Estimates, from a fitted model

ML-estimated elastic constant C11 [GPa]:
Zn0.74Fe0.18Mg0.072Co0.008Al2O4: 289
K3TbB3SbO10: 113
Co3ILa7O13: 183
Li2Ca3BeCl10: 44.7
Cl3LiMg: 56